GeSiS3 in P21/c, Ge/Si site exchange, charge: 0 by ML-r2SCAN+rVV10 => energy required to interchange two atoms on nearby lattice sites 1.68 eV